Surrogate-model predictions

At the surrogate hybrid DFT (HSE06) level, the C_Ga–Ag_Ga center in wurtzite GaN [P6₃mc] shows a binding energy (positive if they attract) (Ag_Ga(-2) + C_Ga(+1) → Ag_Ga–C_Ga(-1)) of 1.58 eV. According to estimated hybrid DFT (HSE06), the I_O–Ba_Hf center in monoclinic HfO₂ has a binding energy (positive if they attract) (Ba_Hf(-2) + I_O(-1) → Ba_Hf–I_O(-3)) of 0.81 eV. At the surrogate hybrid DFT (HSE06) level, Sn on Al's site next to a vacancy of Al in α-Al2O3 [R-3c] shows a binding energy (positive if they attract) (Sn_Al(+1) + v_Al(0) → Sn_Al–v_Al(+1)) of 0.79 eV. At the ML-predicted hybrid DFT (HSE06) level, Ba on Zr's site next to interstitial F in monoclinic ZrO2 [P21/c] shows a binding energy (positive if they attract) (between neutral defects) of 1.53 eV.